Estimates for ideal, clean interfaces

At the ML-r²SCAN+rVV10 level, cubic PrH2(111) with a hexagonal Ta2GaC(0001) overlayer shows a work of separation of 2.7 J/m².

According to ML-r²SCAN+rVV10, tetragonal Ca4As2O(001) with an orthorhombic YGe3(010) overlayer (remark: this method failed a lab check: work of separation) has a work of separation of 0.94 J/m².

According to ML-r²SCAN+rVV10, tetragonal Nb3B2(110) with a body-centered cubic Li(111) overlayer has a work of separation of 2.73 J/m².

According to ML-r²SCAN+rVV10, Fm-3m InTe(100) on Pnma YF3(010) (remark: this method failed a lab check: work of separation) has a work of separation of 0.33 J/m².

According to ML-r²SCAN+rVV10, sillenite-type Bi12SiO20(110) with a hexagonal Tc(10-10) overlayer (remark: this method failed a lab check: work of separation) has a work of separation of 2.01 J/m².

According to ML-r²SCAN+rVV10, face-centered cubic Rh(111) with a CsCl-type YAg(110) overlayer has a work of separation of 3.92 J/m².

At the ML-r²SCAN+rVV10 level, tetragonal FeGa3(101) with a tetragonal CsN3(112) overlayer shows a work of separation of 0.7 J/m².

At the ML-r²SCAN+rVV10 level, cubic Sc3InN(100) with a B1 NdSb(100) overlayer shows a work of separation of 1.99 J/m².